Surrogate-model predictions for real and hypothetical materials (not simulated directly).

When the Ca-Zr-Co-Au compound Ca3Zr2Co3Au3 (P63/mmc) is calculated with ML-r2SCAN, the shear modulus is 31.6 GPa. We ran ML-r2SCAN+rVV10 on sodium thallium uranium sulfide (NaTlUS3) (P21/m) and found that its shear modulus is 17.5 GPa.